Estimated by a model fitted to DFT

{"compound": "Y(0001)/CuAl2-structured Ni2B(101) stack", "method": "surrogate r²SCAN+rVV10", "remark": "this method has passed no lab check, and failed one on pairs that react", "work of separation (WoS) [J/m2]": 4.21}
{"compound": "cubic ScPt(111)/Mn5Si3-type Y5Si3(0001) interface", "method": "surrogate r²SCAN+rVV10", "work of interfacial separation [J/m2]": 3.17}
{"compound": "hexagonal YB2(10-11)/trigonal CaZn2As2(0001) interface", "method": "surrogate r²SCAN+rVV10", "remark": "this method failed a lab check: work of separation", "work of interfacial separation [J/m2]": 1.59}
{"compound": "Pm-3m ScF3(110) on Ibam SiS2(010)", "method": "surrogate r²SCAN+rVV10", "work of interfacial separation [J/m2]": 0.21}
{"compound": "Ta(110)/FeSi-structured RhSi(001) stack", "method": "surrogate r²SCAN+rVV10", "remark": "this method has passed no lab check, and failed one on pairs that react", "work of separation (WoS) [J/m2]": 4.2}
{"compound": "tetragonal NbP(103)/orthorhombic LaRh(010) interface", "method": "surrogate r²SCAN+rVV10", "work of interfacial separation [J/m2]": 2.14}
{"compound": "cubic MgAg(100)/pyrite CoS2(100) interface", "method": "surrogate r²SCAN+rVV10", "work of interfacial separation [J/m2]": 2}
{"compound": "cubic ScAl3(100)/tetragonal BaNb4O6(001) interface", "method": "surrogate r²SCAN+rVV10", "work of interfacial separation [J/m2]": 2.25}
{"compound": "MAX-phase Ti2GaN(0001)/cubic Cs2TeBr6(111) interface", "method": "surrogate r²SCAN+rVV10", "remark": "this method failed a lab check: work of separation", "work of interfacial separation [J/m2]": 1.77}
{"compound": "tetragonal SrHCl(001)/tetragonal Bi2OS2(001) interface", "method": "surrogate r²SCAN+rVV10", "work of interfacial separation [J/m2]": 0.42}
{"compound": "rhombohedral Ni3S2(10-11)/fcc Pt(111) interface", "method": "surrogate r²SCAN+rVV10", "work of interfacial separation [J/m2]": 2.38}
{"compound": "TiSi2(001) [Cmcm]/tetragonal SrWO4(101) interface", "method": "surrogate r²SCAN+rVV10", "remark": "this method failed a lab check: work of separation", "work of interfacial separation [J/m2]": 0.66}
{"compound": "Pm-3n V3Ge(110) on F-43m InSb(110)", "method": "surrogate r²SCAN+rVV10", "remark": "this method failed a lab check: work of separation", "work of interfacial separation [J/m2]": 2.93}
{"compound": "marcasite-type CuSe2(101)/L21 Co2MnAl(100) interface", "method": "surrogate r²SCAN+rVV10", "work of interfacial separation [J/m2]": 2.95}
{"compound": "monoclinic NbTe2(10-1)/fcc Ag(110) interface", "method": "surrogate r²SCAN+rVV10", "work of interfacial separation [J/m2]": 0.77}
{"compound": "Cmcm ScSi(010) on Pm-3m YMg(100)", "method": "surrogate r²SCAN+rVV10", "work of interfacial separation [J/m2]": 2.55}
{"compound": "tetragonal BaNb7O9(001)/wurtzite CuI(10-10) interface", "method": "surrogate r²SCAN+rVV10", "remark": "this method failed a lab check: work of separation", "work of interfacial separation [J/m2]": 0.63}
{"compound": "orthorhombic Ag3Sn(001)/chalcopyrite ZnSnSb2(110) interface", "method": "surrogate r²SCAN+rVV10", "remark": "this method failed a lab check: work of separation", "work of interfacial separation [J/m2]": 0.92}
{"compound": "MAX-phase V2GaC(10-10)/fcc Au(110) interface", "method": "surrogate r²SCAN+rVV10", "work of interfacial separation [J/m2]": 2.43}
{"compound": "monoclinic TaS3(10-1)/monoclinic Nb2O5(111) interface", "method": "surrogate r²SCAN+rVV10", "remark": "this method failed a lab check: work of separation", "work of interfacial separation [J/m2]": 0.31}
{"compound": "Pb(111)/C49-structured ZrSi2(001) stack", "method": "surrogate r²SCAN+rVV10", "remark": "this method has passed no lab check, and failed one on pairs that react", "work of separation (WoS) [J/m2]": 1.25}
{"compound": "Cd(0001)/monazite-structured LaPO4(010) stack", "method": "surrogate r²SCAN+rVV10", "remark": "this method failed a lab check: a work of adhesion's change between two substrates", "work of separation (WoS) [J/m2]": 0.35}
{"compound": "Ru(0001)/orthorhombic perovskite-structured CaTiO3(001) stack", "method": "surrogate r²SCAN+rVV10", "remark": "this method failed a lab check: a work of adhesion's change between two substrates", "work of separation (WoS) [J/m2]": 1.31}
{"compound": "Pm-3m TmAu(111) on Im-3m W(110)", "method": "surrogate r²SCAN+rVV10", "work of interfacial separation [J/m2]": 3.19}